# Surrogate-model predictions for materials that may not exist

(1 0 -1)-oriented Al2NiMn surface [P21, #4] / ML-r2SCAN / vacuum work function: 4.39 eV
CdScPS [R3m], Sc vacancy, in the growth that favours it most / ML-r2SCAN+rVV10 with HSE06 band edges (remark: further charges may be stable) / defect formation energy E^f for a mid-gap Fermi level: 2.42 eV
AgTa0.75Nb0.25O3/Ba0.5Pb0.5TiO3 on LaSc0.5Lu0.5O3(001) / an ML model of a dielectric-dependent hybrid+SOC (remark: this method failed a lab check) / valence band offset of AgTa0.75Nb0.25O3 with respect to Ba0.5Pb0.5TiO3: -0.13 eV
Al0.5Ga0.5P/Ge on Si(001) / ML-HSE06+SOC (remark: this method failed a lab check) / valence band offset of Al0.5Ga0.5P with respect to Ge: -1.53 eV
Ag3CuAl2P3O13 [P2221, #17] / ML-r2SCANh / formation energy: -2.09 eV per atom
(1 0 3)-oriented Zn3Ba2P2O2 surface [I4/mmm, #139], from the bulk band edges / ML-r2SCAN / ionization potential (IP): 3.37 eV
O-terminated diamond(111) contacted by ScB2 / ML-r2SCAN with HSE06 band edges (remark: this method failed a lab check) / n-type Schottky barrier height: 3.66 eV
Mo2La2O9 [P-1, #2] / ML-r2SCANh / optical permittivity ε_opt: 4.20
amorphous SiO2/HfO2 with a mixed-oxide dipole layer (75% W, 25% Dy) / ML-r2SCAN (remark: a learned potential made the glass; this method failed a lab check; the HfO2 is largely crystalline) / gate threshold voltage shift: -0.201 V
Hf10B2Sb9Ru10 [I-4m2, #119] / ML-r2SCAN / Drude plasma energy ħΩ_p: 1.97 eV
β-In0.25Al0.75GaO3/β-Al0.25In0.5Ga1.25O3 heterostructure, coherently strained to (010)-oriented β-Ga2O3 / an ML model of a dielectric-dependent hybrid+SOC (remark: this method failed a lab check) / conduction band offset of β-Al0.25In0.5Ga1.25O3 with respect to β-Al0.75In0.25GaO3: -0.82 eV
melt-quenched amorphous GeAsSbTeSe (atomic ratio Ge:As:Sb:Te:Se = 12:15:15:50:8) / ML-r2SCAN+D3 (remark: a learned potential made the glass) / predicted energy gap excluding band tails: 1.05 eV
(0 0 1)-oriented Pt5HfP surface [P4/mmm, #123] / ML-r2SCAN / surface energy: 1.00 J/m^2
AlN(10-10) contacted by NiSi / ML-r2SCAN with HSE06 band edges (remark: this method failed a lab check) / n-type Schottky barrier height: 2.53 eV
Pt3Rh2Ta2Sc2 [I4/mmm, #139] / ML-r2SCAN / rigidity modulus: 64 GPa
a-Mn0.6Zr0.4O1.71N0.19–4H-SiC interface / ML-r2SCAN with hybrid band edges (remark: a learned potential made the glass; this method failed a lab check) / conduction band offset of Mn0.6Zr0.4O1.71N0.19 with respect to 4H-SiC: -0.16 eV
Zn in Al at 400 K / ML-r2SCAN / grain boundary segregation free energy: -0.16 eV
Pd2Si3 [R-3m, #166] / ML-optB86b-vdW / formation energy: -0.29 eV per atom
NiBeSe2 [P-4m2, #115] / ML-r2SCAN+rVV10 / conduction-band effective mass: 0.83 m_e
Pd4Ru [C2/m, #12] / ML-r2SCAN / Drude plasma energy ħΩ_p: 4.60 eV
RuMgLa [P-62m, #189] / ML-r2SCAN / resistivity ρ at 300 K: 87 micro-ohm cm
RbCsTe2O2F10 [P1, #1] / ML-r2SCAN, quasi-harmonic to first order / r²SCAN orientation-averaged coefficient of linear thermal expansion at room temperature: 30.7 ×10⁻⁶ K⁻¹
Hg2MgSe3 [Fdd2, #43], Fe on the Mg site / ML-HSE06 (remark: further charges may be stable) / (0/1−) thermodynamic transition level above the valence band edge: 1.51 eV
(1 1 0)-oriented InHg2AsSe2 surface [Cmc21, #36] / ML-r2SCAN / surface energy: 0.22 J/m^2
Gd2BaO6 [P-31m, #162] / ML-GW (G₀W₀@r2SCAN) / predicted electronic band gap: 5.25 eV
Mg2Zn12Cd4P6Se9 [P1] / ML-HSE06 / predicted electronic band gap: 2.09 eV
Cu3Au(111) on WO2(100) (tugarinovite structure) / ML-r2SCAN+rVV10 (remark: this method failed a lab check) / separation work: 1.47 J/m^2
(1 3 0)-oriented SnIn2O5 surface [Cmcm, #63] / ML-r2SCAN / ionization potential (IP): 6.48 eV
crystalline NbAlN2 gate on a-HfO2 / ML-r2SCAN (remark: a learned potential made the glass) / work of separation W_sep without relaxation: 2.95 J/m^2
SiGe(110) contacted by ScCo2 / ML-r2SCAN with HSE06 band edges (remark: this method failed a lab check) / n-type Schottky barrier height: 0.53 eV
tetragonal GeO2(110)/orthorhombic Ag2BaSnSe4(001) heterojunction / ML-r2SCAN+rVV10 with HSE06 band edges / valence band offset of GeO2 with respect to Ag2BaSnSe4: -3.46 eV
Sr2YMnO5 [Cmcm] / ML-r2SCAN+U (remark: without LO-TO splitting) / highest phonon wavenumber at q = 0 (without LO–TO splitting): 691 1/cm